ML-r²SCAN+rVV10 with HSE06 band edges gives spinel-type ZnAl2O4(001) with a Pd(001) overlayer an n-SBH of 3.05 eV.

ML-r²SCAN+rVV10 with HSE06 band edges gives A-type sesquioxide-type La2O3(0001) with a Bi(0001) overlayer an n-SBH of 2.83 eV.